README: all listed values are machine-learned estimates of what the stated method would give and should not be cited as calculations or measurements. Some random noise has been added.

For the Zn_i defect at the interface of Si(110) with an overlayer of Mo (bcc) (remark: an idealized interface), estimated r²SCAN gives the dopant segregation energy as about -2.2 eV.
Based on estimated HSE06, the binding energy for neutral defects (positive means attraction) for a defect pair of a palladium interstitial defect and a tungsten interstitial defect in cassiterite (stannic oxide) is estimated at 1.4 eV.
The estimated HSE06 functional places the vacancy-dopant cluster binding energy (amount by which the neutral cluster lies below all its isolated neutral parts) for a monovacancy with three Be and one In substituted in its first shell in Ge at 2.27 eV.
For a layer of Pt(111) on a substrate of PtCoO2(01-12) with 1.4e15 Al atoms per square centimetre sandwiched between them (remark: this method has passed no lab check, and failed one on pairs that react), the work of adhesion (energy per area to part the interface into relaxed surfaces, leaving the impurity where the energy is lower) expected from estimated r2SCAN+rVV10 is about 3.9 J m-2.
Within estimated r²SCAN, the solute segregation energy (energy with the dopant at its preferred interface site less that with it in the semiconductor) for interstitial W located at the Si(110)/PtSn4 boundary (remark: an idealized interface) comes to -1.92 eV.
For Cr(110) on NbN(110) with 5.2e14 S atoms per square centimetre where the two meet (remark: not checked against measurements), the work of separation at the estimated r²SCAN level of theory is 1.6 J m-2.
For reference, the estimated HSE06 binding energy (positive if they attract) (between neutral defects) for Co<sub>Ti</sub>-Va<sub>O</sub> in tetragonal SrTiO<sub>3</sub> is 3.10 eV.
For a system consisting of Sn(100) deposited over 11.7 atoms of Mg per square nanometre on TaSi2(10-11) (remark: not checked against measurements), the estimated r²SCAN relaxed work of separation (impurity left on the energetically preferred surface) is 1.3 J m-2.
Property: segregation energy (negative when the best interface site is more stable than a site inside the semiconductor); system: interstitial Pt where a-Ga2O3 meets Si(100) (remark: an idealized interface; a learned potential made the glass); estimated r²SCAN value: -1.1 eV.
The binding energy (neutral defects, positive means attraction) that estimated HSE06 assigns to Sr on Ge's site next to interstitial S in zinc-blende SiGe (F-43m, an ordered alloy) is 2.4 eV.
Estimated dopant segregation energy (positive if the dopant prefers the semiconductor interior to every interface site) for Sb on the Si sublattice in the interfacial region of NiGe/Si(111) (remark: an idealized interface) (estimated r²SCAN): about -0.4 eV.
The estimated r²SCAN data give the segregation energy (final minus initial energy as the dopant leaves the semiconductor interior for the best interface site) for an extra O atom between lattice sites placed at the Zr3Cu4Si2-on-Si(110) interface (remark: an idealized interface) as about -0.63 eV.
Within estimated r2SCAN+rVV10, the interfacial work of separation (both surfaces relaxed, impurity retained by the one that binds it more strongly) for HfGeO4(001) coated with Cu(111), with 2.8 Cl atoms per square nanometre at the boundary (remark: this method failed a lab check: a work of adhesion's change between two substrates) comes to 0.5 J m-2.
